ML estimates for known or invented materials

We ran ML-r²SCAN on a V₂B₃ contact on GaAs(110) and found that its interface energy is 1.88 J/m2.